Surrogate-model predictions for materials that may not exist (not simulated directly).

With ML-r2SCAN+rVV10 with HSE06 band edges, we obtain for P4/nmm LaOCl(001) on F-43m BeS(110) a ΔE_c (LaOCl relative to BeS) of 0.4 eV.
Calculations on F-43m InSb(100) on Immm Li2PdO2(001) with ML-r2SCAN+rVV10 with HSE06 band edges yield a ΔE_c (InSb relative to Li2PdO2) of -1.2 eV.
Calculations on P4/nmm BiOI(001) on P4/nmm SnO(001) with ML-r2SCAN+rVV10 with HSE06 band edges yield a ΔE_c (BiOI relative to SnO) of -0.6 eV.
With ML-r2SCAN+rVV10 with HSE06 band edges, we obtain for Ia-3 Dy2O3(110) on Ia-3 La2O3(110) (remark: 4f levels left out) a ΔE_c (Dy2O3 relative to La2O3) of 0.3 eV.
Calculations on cubic BaO(100) with a monoclinic SrNb2O6(101) overlayer with ML-r2SCAN+rVV10 with HSE06 band edges yield a ΔE_c (SrNb2O6 relative to BaO) of -0.5 eV.
With ML-r2SCAN+rVV10 with HSE06 band edges, we obtain for I-42d CuAlS2(110) on Pnma SrV2O6(001), fit 3 a ΔE_c (CuAlS2 relative to SrV2O6) of 1.8 eV.
Calculations on monoclinic Te2O5(001) with a rhombohedral Ba2PCl(0001) overlayer with ML-r2SCAN+rVV10 with HSE06 band edges yield a ΔE_c (Ba2PCl relative to Te2O5) of 1.4 eV.
With ML-r2SCAN+rVV10 with HSE06 band edges, we obtain for rhombohedral Bi2Te2Se(0001) with a rhombohedral NiTiO3(0001) overlayer a ΔE_c (NiTiO3 relative to Bi2Te2Se) of 3.1 eV.
Calculations on orthorhombic MgGeN2(100) with an orthorhombic K2S3(100) overlayer with ML-r2SCAN+rVV10 with HSE06 band edges yield a ΔE_c (K2S3 relative to MgGeN2) of -0.8 eV.
Calculations on P21 HfZrO4(001) [ferroelectric hafnia (100)] on Fm-3m ZrO2(110) with ML-r2SCAN+rVV10 with HSE06 band edges yield a ΔE_c (HfZrO4 relative to ZrO2) of 0.3 eV.
Calculations on Fm-3m ZrO2(111) on F-43m CdTe(110) with ML-r2SCAN+rVV10 with HSE06 band edges yield a ΔE_c (ZrO2 relative to CdTe) of 1.1 eV.
Calculations on tetragonal SnO2(100) with a rhombohedral KNdS2(0001) overlayer with ML-r2SCAN+rVV10 with HSE06 band edges (remark: 4f levels left out) yield a ΔE_c (KNdS2 relative to SnO2) of 3.3 eV.
Calculations on Pmc21 ScAlN2(100) [wurtzite (11-20)] on F-43m SiGe(110) with ML-r2SCAN+rVV10 with HSE06 band edges yield a ΔE_c (ScAlN2 relative to SiGe) of 1.0 eV.
Calculations on Fm-3m LaN(100) on P42/nmc HfO2(101) with ML-r2SCAN+rVV10 with HSE06 band edges yield a ΔE_c (LaN relative to HfO2) of -2.7 eV.
Calculations on orthorhombic PbZrO3(001) with a cubic SrTe(100) overlayer with ML-r2SCAN+rVV10 with HSE06 band edges yield a ΔE_c (SrTe relative to PbZrO3) of 0.6 eV.
With ML-r2SCAN+rVV10 with HSE06 band edges, we obtain for hexagonal MoSe2(0001) with a cubic BaS(100) overlayer, fit 2 a ΔE_c (BaS relative to MoSe2) of 1.7 eV.
With ML-r2SCAN+rVV10 with HSE06 band edges, we obtain for Fm-3m LiF(100) on F-43m TaRuSb(110) a ΔE_c (LiF relative to TaRuSb) of 4.3 eV.
With ML-r2SCAN+rVV10 with HSE06 band edges, we obtain for Fm-3m CaF2(111) on Fm-3m Rb2Se(110), fit 2 a ΔE_c (CaF2 relative to Rb2Se) of 1.9 eV.
Calculations on hexagonal WSe2(0001) with a rhombohedral Ca2Pt3O8(0001) overlayer, fit 2 with ML-r2SCAN+rVV10 with HSE06 band edges yield a ΔE_c (Ca2Pt3O8 relative to WSe2) of 1.5 eV.
With ML-r2SCAN+rVV10 with HSE06 band edges, we obtain for trigonal Sm2O2S(0001) with a trigonal MgBr2(0001) overlayer (remark: 4f levels left out) a ΔE_c (MgBr2 relative to Sm2O2S) of -0.8 eV.
With ML-r2SCAN+rVV10 with HSE06 band edges, we obtain for P4/nmm LiOH(001) on P4/nmm SnO(001) a ΔE_c (LiOH relative to SnO) of 3.9 eV.
With ML-r2SCAN+rVV10 with HSE06 band edges, we obtain for TiO2(101) (I4_1/amd) with an orthorhombic CaBr2(110) overlayer a ΔE_c (CaBr2 relative to TiO2) of 3.4 eV.
Calculations on cubic InSb(110) with a tetragonal SnO(001) overlayer with ML-r2SCAN+rVV10 with HSE06 band edges yield a ΔE_c (SnO relative to InSb) of 0.2 eV.
Calculations on F-43m ZnSe(110) on P-3m1 CaMg2Bi2(0001) with ML-r2SCAN+rVV10 with HSE06 band edges yield a ΔE_c (ZnSe relative to CaMg2Bi2) of -0.1 eV.